Estimates, from a fitted model

Columns: ML-estimated band-gap energy [electronvolts]; ML-estimated bulk modulus [GPa]
PbBiS0.02O1.98Br is 2.43 50
Gd2HfSrO6 is 5.51 140
Rb2TbNb3S4O18 is 3.37 37
As3LaN is 0.75 66
Fe2AuP3O12 is 2.08 75
Co3AsSe4I is 1.24 37
Cd0.2Ga0.9Sb0.8Te0.1 is 0.69 55
Pb0.4Ca0.3Sr0.24Ba0.06MoO4 is 3.50 72